Surrogate-model predictions

compound & space group & case & method & remark & result \\
\hline
beta-Ga2O3 & C2/m & Zr_Ga-Na_i complex & ML-estimated HSE06 & - & binding energy for E_F pinned at the conduction band's bottom -0.34 eV \\
Si-I & - & Mg substituting for Si in the first coordination shell of substitutional P on the Si site & ML-predicted HSE06 & shallow levels aren't counted & ε(+1/0) − E_V 0.15 eV \\
bixbyite In2O3 & Ia-3 & Ge on In's site next to S on O's site & ML-estimated HSE06 & - & Fermi-level-dependent binding energy at the conduction band's bottom 0.36 eV \\
monoclinic HfO2 & - & interstitial Cu next to interstitial Mn & surrogate HSE06 & - & pair binding energy for a Fermi level at the conduction band's bottom 0.46 eV \\
θ-Al2O3 & C2/m & fluorine atom at an interstitial site beside substitutional carbon on the oxygen sublattice & surrogate HSE06 & - & binding energy with the Fermi level at mid-gap 1.04 eV \\
fluorite CaF2 & - & Lu(i) carrying total charge +3 & ML-estimated r2SCAN & - & rate-limiting migration barrier 2.88 eV \\
Ge-I & - & single C interstitial as a nearest neighbour of the F-on-Ge substitution & ML-HSE06 & shallow levels aren't counted & 0/-1 level relative to the VBM 0.54 eV \\
zinc-blende SiGe & - & S on Ge's site next to Sn on Ge's site, an ordered alloy & surrogate HSE06 & - & binding energy (positive if they attract) (S_Ge(+1) + Sn_Ge(0) → S_Ge–Sn_Ge(+1)) 0.11 eV \\
4H-SiC & - & F on the C site next to a C_i interstitial & surrogate HSE06 & shallow levels aren't counted & thermodynamic charge transition level (0/-1) from the valence band 2.63 eV \\
zinc-blende BN & - & nearest-neighbor pair of O in place of one N atom and a F atom occupying a N site & ML-estimated HSE06 & - & binding energy with pair and constituents neutral 1.38 eV \\
CuAu-I ordered InGaAs2 & P-4m2 & 1NN complex of an extra Ga atom between lattice sites with the Ni-on-In substitution, an ordered alloy & surrogate HSE06 & shallow levels aren't counted & depth of the +2/0 level below the CBM 0.16 eV \\
zinc-blende CdTe & - & Re-on-Cd substitution directly beside interstitial K & ML-estimated HSE06 & - & binding energy with pair and constituents neutral 0.1 eV \\
rhombohedral LaAlO3 & - & single H interstitial and Mo on the Al sublattice on neighbouring sites & ML-predicted HSE06 & - & binding energy for E_F pinned at mid-gap -0.21 eV \\
α-quartz SiO2 & P3221 & nearest-neighbour configuration of one N atom in place of a host O atom and a vacant Si site & ML-predicted HSE06 & - & E_B (neutral) 3.3 eV \\
wurtzite ZnO & - & S on O's site next to interstitial Be & ML-predicted HSE06 & - & binding energy, neutral complex from neutral partners 0.01 eV \\
wurtzite AlN & P63mc & nearest-neighbor pair of Cl substituting for N and an As atom occupying a N site & surrogate HSE06 & - & binding energy of the pair in charge state 0 0.3 eV \\